tetragonal FeGeSbO6 in P4_2nm, No. 102 / ML-HSE / electronic permittivity 4.45
orthorhombic Mg2Al2O5 in Amm2, No. 38 / ML-HSE / electronic permittivity 2.83
triclinic C6H14MgN8O14 in P-1, No. 2 / ML-HSE / electronic permittivity 2.62
monoclinic RbNb2O2(PO4)(P2O7) in P2/c, No. 13 / ML-r2SCAN+U and HSE06 / electronic permittivity 2.90
LiCaP in F-43m / ML-r2SCAN0 / electronic permittivity 5.53
triclinic SrVSeO6 in P-1, No. 2 / ML-HSE / electronic permittivity 3.68
hexagonal FeB3O6 in P6_3/mmc, No. 194 / ML-r2SCAN+U and HSE06 / electronic permittivity 3.03
triclinic Ba3Al4O9 in P-1, No. 2 / ML-HSE / electronic permittivity 2.82
rhombohedral LiNO3 in R3c, No. 161 / ML-HSE / electronic permittivity 2.43
tetragonal Cd2Si3Se4S4 in P-4, No. 81 / ML-r²SCAN / electronic permittivity by r2SCAN 5.50
FeTi2SbO8 in Cmmm / ML-PBEsol+U, on the structure from r2SCAN+U / electronic permittivity 6.79
hexagonal BaLaF5 in P6_3/mmc, No. 194 / ML-PBEsol+U / electronic permittivity 2.69
orthorhombic TeRuBi in Aem2, No. 39 / ML-HSE / electronic permittivity 22.8
orthorhombic NaInHfO4 in Pnma, No. 62 / ML-HSE / electronic permittivity 3.67
orthorhombic SrBi2O6 in Fddd, No. 70 / ML-HSE / electronic permittivity 3.87
monoclinic BiScCl6 in C2, No. 5 / ML-HSE / electronic permittivity 3.38